Estimates, from a fitted model

For each compound: ML-estimated formation enthalpy [eV/at.]; ML-estimated melting point [kelvin]; ML-estimated Debye temperature θ_D [K]
cerium carbide CeC: -0.47 2133 286
GaPd3 intermetallic: -0.51 1452 304
Ag3SbSe3: -0.18 744 116
CuGe2O8Sm2: -2.6 1758 400
Fe1.89Ni0.11O3: -1.7 1690 576
manganese carbide Mn2C (#162): -0.10 1655 533
Eu2NaSe3Te2Zr: -1.7 1423 181
calcium nitride CaN: -0.8 1451 457
lithium gallium bromide LiGa3Br10: -1.2 465 138
TiGaPt2 intermetallic (#225): -0.76 1707 207
Ba4DyTaO8: -3.3 2264 332
Hf0.68Zr0.32 intermetallic: -0.06 2151 240
Cd0.75Zn0.25Se: -0.75 1445 200
K2MgF6: -2.8 739 308
BBr3C3Li3N5: -0.53 559 238
niobium titanium boride Nb0.3808Ti0.5712B2: -1.0 3347 1051